All results below come from a machine-learned surrogate that estimates what the named method would give; none is a calculation or measurement. Some random noise has been added.

The ML-predicted r2SCAN interface segregation energy for Ta at an interstitial site at an interface site in the Co/Si(001) stack (remark: an idealized interface) is -2.9 eV.
If you need the interfacial dopant segregation energy for Li on Ge(001) with one Zr atom in an interstitial position at the interface (remark: an idealized interface), ML-predicted r2SCAN gives about -1.8 eV.
According to ML-predicted HSE06, the neutral binding energy (referenced to the two isolated neutral defects, positive if pairing is favoured) for one Au atom in an interstitial position in the first coordination shell of H occupying one Ge site in Ge equals 3.0 eV.
At the ML-predicted HSE06 level, the defect-pair binding energy (all species neutral, positive for attraction) for the nearest-neighbour configuration of Br on the Si sublattice and interstitial Au in SiGe, ordered as zinc blende (the real alloy is random) is 2.4 eV.
As for a single Ni interstitial and substitutional vanadium on the Ge site in adjacent positions in the germanium lattice (remark: all defects neutral), the binding energy with ML-predicted HSE06 comes out at 0.8 eV.
ML-predicted HSE06 complex binding energy (sum of the two neutral formation energies minus that of the neutral pair) for monolayer WS2 containing Ni occupying one W site and a single Bi atom replacing S as nearest neighbours: 1.4 eV.
For one As atom in place of a host Si atom in the interfacial region of Pt2Si/Si(111) (remark: an idealized interface), we find the ML-predicted r2SCAN bulk-to-interface transfer energy (dopant energy at the best interface site minus that in the semiconductor) to be -0.5 eV.
Within the ML-predicted HSE06 approximation, the pairwise binding energy for the nearest-neighbour configuration of the Re_N substitutional defect and interstitial O in Si2N2O (Cmc21) (remark: all defects neutral) takes the value 2.7 eV.
For a system consisting of silicon containing the H interstitial attached to a dopant-vacancy complex of composition Mg4V, the ML-predicted HSE06 incremental binding energy (separate cluster and interstitial minus the combined complex, all neutral) is about 3.1 eV.
System: one Zr atom in place of a host Cu atom and a vacant O site side by side in Cu2O (Pn-3m); functional: ML-predicted HSE06; neutral-pair binding energy (positive when the pair is more stable than its separate neutral parts): 0.5 eV.
System: the nearest-neighbour configuration of the Sn-on-Ge substitution and an interstitial Pd atom in germanium (remark: all defects neutral); functional: ML-predicted HSE06; defect-pair binding energy: 0.2 eV.
Within the ML-predicted HSE06 approximation, the neutral-pair binding energy (positive when the pair is more stable than its separate neutral parts) for rutile SnO2 containing the Mo_i defect and substitutional Bi on the O site as nearest neighbours takes the value 0.7 eV.
Result for S at a site normally held by Si where CoSi2 meets Si(110) (remark: an idealized interface), ML-predicted r2SCAN level, dopant segregation energy: -1.69 eV.
The separation energy per unit area (after relaxation, impurity kept on the side that minimizes the energy) that ML-predicted r2SCAN+rVV10 assigns to CuPd(110)/X1 oxyorthosilicate-type La2SiO5(-101) with Cl at a dose of 6.9e14 cm^-2 between film and substrate (remark: this method failed a lab check: a work of adhesion's change between two substrates) is about 0.7 J/m2.
